Estimates, from a fitted model

Columns: ML-estimated thermal conductivity k [W/(cm K)]; ML-estimated heat of formation [eV/atom]; ML-estimated atomic volume Ω [Å³ per atom]; ML-estimated shear modulus [GPa]
Li<sub>0.25</sub>Tl<sub>0.75</sub>Se 0.00447, -0.47, 26.7, 12.4
SiTe<sub>3</sub>V 0.0143, -0.39, 26.9, 18.8
CsIrO<sub>4</sub>Rb<sub>3</sub> 0.0099, -1.4, 21.9, 13.2
OPrSbSe<sub>2</sub> (P4/nmm, #129) 0.0149, -1.7, 23.2, 27.4
Ti1.007S0.6Te1.4 (P-3m1) 0.0443, -1.0, 24.4, 21.0
Ag<sub>2</sub>S<sub>2</sub>Sr 0.0108, -1.0, 22.1, 24.2
Zr<sub>0.96</sub>Hf<sub>0.04</sub>S<sub>0.97</sub>Se<sub>1.03</sub> 0.055, -1.6, 23.9, 24.6
AgAs<sub>3</sub>Mn<sub>4</sub> 0.0336, -0.24, 18.03, 28.1
Pr1.98Ni0.02O3 0.0278, -3.7, 15.80, 47.8
Ti<sub>0.2</sub>Al<sub>0.8</sub>N (P6<sub>3</sub>mc, #186) 0.137, -1.6, 10.58, 109
TaCuSn 0.124, -0.05, 17.22, 59
Cu<sub>3</sub>GeP<sub>7</sub> 0.0422, -0.17, 17.32, 52
Sn3GeTe3.6Se0.4 0.0076, -0.31, 30.4, 15.9
Ca<sub>3.49</sub>Tm<sub>0.51</sub>Bi<sub>3</sub> 0.0096, -1.0, 31.5, 23.0
BiOSeZn 0.0120, -0.9, 19.41, 27.2
LiY0.87Lu0.13F4 0.0475, -4.1, 11.90, 35.3
IrPZr 0.071, -1.3, 15.27, 111
AgAlGeSe<sub>4</sub> 0.0071, -0.57, 24.6, 19.2
BaP<sub>2</sub>Si 0.0403, -0.9, 24.7, 28.1
EuFe<sub>2</sub>As<sub>1.57</sub>P<sub>0.43</sub> (I4/mmm, #139) 0.0287, -0.73, 17.89, 40.2
Ba5LiCd2SbAs4 0.0086, -1.0, 31.4, 23.2
Na0.2K0.8O5.67 0.0111, -0.41, 15.36, 7.4
Zr<sub>0.12</sub>V<sub>0.88</sub>Se<sub>0.9</sub> 0.0279, -0.9, 17.42, 48.5
As<sub>7</sub>Cu<sub>3</sub>Sn 0.0247, -0.07, 20.8, 34.8